Approximate values from a learned model for materials that may not exist (not simulated directly).

| formula | symmetry | method | plasma frequency [eV] |
|---|---|---|---|
| GePd2Pt8 | P1 | ML-r2SCAN meta-GGA | 3.22 |
| LaNi6Si6 | Immm | ML-r2SCAN meta-GGA | 3.15 |
| RaAs3 | C2/m | ML-r2SCAN+rVV10 | 0.79 |
| Nb2Co3Ta | P6_3/mmc | ML-r2SCAN meta-GGA | 2.35 |
| Zr8MnNi3Sb2N6 | Cmm2 | ML-r2SCAN meta-GGA | 2.15 |
| HoY | Pm-3m | ML-r2SCAN meta-GGA | 3.49 |
| ZrIr4Zn | P4/mmm | ML-r2SCAN meta-GGA | 4.99 |
| Mn9ZnGeAs | I4/mmm | ML-r2SCAN meta-GGA | 2.83 |